Throughout this document, values are a machine-learned model's estimates of what the named functional would produce, not calculations or measurements. Some random noise has been added.

Note that the surrogate HSE06 hybrid DFT binding energy (positive if they attract) (between neutral defects) for Hf on Sc's site next to Pd on Sc's site in cubic Sc2O3 (Ia-3) is 1.06 eV.
Within the surrogate HSE06 hybrid DFT approximation, the capture energy (drop in energy on adding one neutral interstitial to the neutral cluster) for a vacant site bordered by one As in substitutional positions in silicon-I after capturing interstitial vanadium takes the value 2.75 eV.
The surrogate r2SCAN meta-GGA result for the interface segregation energy (referenced to the dopant inside the semiconductor, negative if the best interface site attracts it) of Sb at a site normally held by Si at the Si(111) face beneath a layer of Hf5Ge3 (Mn5Si3 type) (remark: an idealized interface) is -1.0 eV.
For the segregation energy of Ga on the Si sublattice at an interface site in the amorphous Al0.7Ca0.3O1.35/SiGe3(001) stack (remark: an idealized interface; a learned potential made the glass), surrogate r2SCAN meta-GGA yields -0.04 eV.
Method: surrogate HSE06 hybrid DFT; property: binding energy (positive if they attract) (between neutral defects); structure: platinum on the silicon site paired with the niobium interstitial in zincblende Si$_{0.5}$Ge$_{0.5}$ (F-43m, alloy in an ordered configuration); value: 1.44 eV.
